# Values estimated by a neural network for possibly hypothetical materials

With ML-r²SCAN, we obtain for Mn2IrGe [P4/mmm] a wavelength (dip in reflectance) of 485 nm.
Calculations on Sc4CeTe2 [Cmcm] with ML-r²SCAN yield a wavelength (dip in reflectance) of 433 nm.
Calculations on hexagonal Ir6TaW [P-6m2] with ML-r²SCAN yield a wavelength (dip in reflectance) of 685 nm.
With ML-r2SCAN+U, we obtain for cubic Cu3MgO12W4 [Im-3] a wavelength (dip in reflectance) of 477 nm.